Calculated results with some random noise added

approximate HSE06 predicts that S on C's site next to vanadium (V, which isn't a vacancy) on Si's site in 4H-SiC [P63mc] has an Eb (energy cost of separating the pair) for (S(C)-vanadium(Si))^{2+} formed from S(C)^{2+} + vanadium(Si)^{0} of 0.4 eV. approximate HSE06 predicts that a pair made of niobium on the hafnium site and tin on the hafnium site (NbHf–SnHf) in monoclinic HfO2 has an Eb (energy cost of separating the pair) for (Nb(Hf)-Sn(Hf))^{3-} formed from Nb(Hf)^{-} + Sn(Hf)^{2-} of -0.76 eV. approximate HSE06 predicts that a pair made of gallium on the hafnium site and yttrium on the hafnium site (GaHf–YHf) in ordered Hf0.5Zr0.5O2 [No. 7] (ordered arrangement of the alloy atoms) has an Eb (energy cost of separating the pair) for (Ga(Hf)-Y(Hf))^{-} formed from Ga(Hf)^{0} + Y(Hf)^{-} of -0.22 eV. approximate HSE06 gives a pair made of beryllium on the aluminum site and magnesium on the aluminum site (BeAl–MgAl) in AlN an Eb (energy cost of separating the pair) for (Be(Al)-Mg(Al))^{+} formed from Be(Al)^{0} + Mg(Al)^{0} + h⁺ of 0.66 eV. approximate HSE06 predicts that a pair made of substitutional germanium and the carbon interstitial (Ge(Si)–C(i)) in Si has an Eb (energy cost of separating the pair) for (Ge(Si)-C(i))^{+} formed from Ge(Si)^{0} + C(i)^{+} of 0.03 eV.